Sr₂InAlO₅ [P6₃/mmc], migration of the O vacancy, ion charge: -2, path: the easiest by ML-r2SCAN on a learned potential's paths -> migration barrier 0.62 eV
amorphous Ga₀.₅₃La₀.₃₁W₀.₁₆O₁.₇₄ by ML-DFT (r2SCAN) (remark: a learned potential made the glass) -> static dielectric constant 15.5
(010) PrRu₂B₂ surface [Fddd] by ML-DFT (r2SCAN) -> work function 4.04 eV
Rb3LiSc2Cl9 [P-1], (011) surface by ML-r2SCAN+rVV10 -> work function 2.83 eV